compound	theory	remark	electron barrier [eV]
ML MoTe2 contacted by Rh(111)	ML-r2SCAN+rVV10 with HSE06 band edges	this method failed a lab check	0.81
ML InSe contacted by TaSe2	ML-r2SCAN+rVV10 with HSE06 band edges	this method failed a lab check	1.41
ML HfS2 contacted by In(001)	ML-r2SCAN+rVV10 with HSE06 band edges	this method failed a lab check	0.27
ML WSSe (Se side down) contacted by Fe(100)	ML-r2SCAN+rVV10 with HSE06 band edges	this method failed a lab check	0.63
ML PtS2 contacted by Ir(111)	ML-r2SCAN+rVV10 with HSE06 band edges	this method failed a lab check	1.27
ML MoSi2N4 contacted by Cd(10-10)	ML-r2SCAN+rVV10 with HSE06 band edges	this method failed a lab check	0.32
ML α-In2Se3 (octahedral In down) contacted by Ga(010)	ML-r2SCAN+rVV10 with HSE06 band edges	this method failed a lab check	-0.27
ML GaTe contacted by NbSe2	ML-r2SCAN+rVV10 with HSE06 band edges	this method failed a lab check	1.68
ML ZrSe2 contacted by Hf(0001)	ML-r2SCAN+rVV10 with HSE06 band edges	this method failed a lab check	0.36
ML ZrS2 contacted by TaN(100)	ML-r2SCAN+rVV10 with HSE06 band edges	this method failed a lab check	0.36
ML PbI2 contacted by VN(100)	ML-r2SCAN+rVV10 with HSE06 band edges	this method failed a lab check	-0.32
monolayer MoTe2 on Bi(0001)	ML-r2SCAN+rVV10 with HSE06 band edges	this method failed a lab check	0.30